Output of a DFT surrogate for possibly hypothetical materials

NbC in contact with InP(001) | ML-r2SCAN | areal energy density of the interface 0.65 J/m^2
TiGe2 on Cd2SeTe(110) | ML-r2SCAN | areal energy density of the interface 0.89 J/m^2
Hf5Si3 in contact with Si(110), with Zn segregation | ML-r2SCAN | areal energy density of the interface 0.94 J/m^2
HfPt3 in contact with 3C-SiC(001) | ML-r2SCAN | areal energy density of the interface 1.38 J/m^2
Ni3Sb in contact with AlN(0001) | ML-r2SCAN | areal energy density of the interface 2.02 J/m^2
MoIr on CdS(10-10) | ML-r2SCAN | areal energy density of the interface 1.37 J/m^2
LaSn3 on 3C-SiC(001) | ML-r2SCAN | areal energy density of the interface 1.66 J/m^2
ZrGa2 in contact with CdZnTe2(001) | ML-r2SCAN | areal energy density of the interface 0.62 J/m^2
RuAl in contact with GaAs(001) | ML-r2SCAN | areal energy density of the interface 1.11 J/m^2
Hf in contact with O-terminated diamond(110) | ML-r2SCAN | areal energy density of the interface -4.92 J/m^2
Pd in contact with ZnO(000-1) | ML-r2SCAN | areal energy density of the interface 1.36 J/m^2
Ni4B3 on BAs(001) | ML-r2SCAN | areal energy density of the interface 1.37 J/m^2
Tm in contact with AlGaAs2(001) | ML-r2SCAN | areal energy density of the interface -2.94 J/m^2
LaPd5 in contact with diamond(111) | ML-r2SCAN | areal energy density of the interface 3.51 J/m^2
RuB2 on AlP(001) | ML-r2SCAN | areal energy density of the interface 1.56 J/m^2
Be in contact with Cd2SeTe(001) | ML-r2SCAN | areal energy density of the interface 1.49 J/m^2